# Predictions of a model fitted to DFT for real and hypothetical materials

hexagonal BaAgSb(10-12) deposited on tetragonal CuGaS2(110) was studied in ML-r2SCAN+rVV10 (remark: this method failed a lab check), where its interface separation energy equals 0.84 J m-2. Within ML-r²SCAN, the tetragonal InPd5As2 (101) surface [I4/mcm, tetragonal] is found to have a specific surface energy of 0.91 J m-2. Fe0.35Ni0.32Ta0.25Ga0.08 metallic glass was studied in ML-r²SCAN (remark: a learned potential made the glass), where its ΔEf equals -0.01 eV/atom. Within ML-r²SCAN, the triclinic La4Au4O12H (-111) surface [P1, triclinic] is found to have a specific surface energy of 0.79 J m-2. tetragonal Hg2Sn3La3F [P42nm, tetragonal] was studied in ML-HSE, where its estimated band gap equals 0.00 eV. Within ML-r2SCAN with HSE06's shift, a-Ge0.3As0.21S0.49 (remark: a learned potential made the glass; this method failed a lab check) is found to have an estimated Tauc-plot optical bandgap of 1.54 eV. Within ML-HSE, the orthorhombic AlRhO3 (121) surface [Pnma, orthorhombic] (from the bulk band edges) is found to have an ionization energy of 7.18 eV. rhombohedral NpFrBr6 [R-3m, rhombohedral] was studied in ML-r2SCAN+rVV10, where its E_form equals -1.54 eV/atom. tetragonal VZnGe4Pd2 [P4/nmm, tetragonal] was studied in ML-r²SCAN, where its intraband plasma frequency equals 3.52 eV. Within ML-r²SCAN, KIn4SnTe6 [P-3m1] is found to have an intraband plasma frequency of 1.60 eV. Within ML-r2SCAN+D3, a-Ge0.24Sb0.24Te0.29Se0.23 (remark: a learned potential made the glass) is found to have an estimated band gap excluding tail states of 1.11 eV. Within ML-r2SCAN+rVV10, trigonal Mg3Nb6O11(11-20) deposited on perovskite YScO3(110) (remark: this method failed a lab check) is found to have an interface separation energy of 2.39 J m-2. Within ML-r2SCAN+rVV10, amorphous Hf41Y31Co28 oxynitride with 13% N (remark: a learned potential made the glass) is found to have a modulus of elasticity in tension of 126 GPa. CuZn(110) deposited on LiYF4(101) (scheelite type) was studied in ML-r2SCAN+rVV10 with HSE06 band edges, where its n-type barrier height equals 4.14 eV. crystalline Cu3Ta on amorphous SiO2 was studied in ML-r²SCAN (remark: a learned potential made the glass; this method failed a lab check), where its effective metal work function equals 4.10 eV. TaCo3B2 [P63/mmc] was studied in ML-r²SCAN, where its estimated band gap equals 0.00 eV.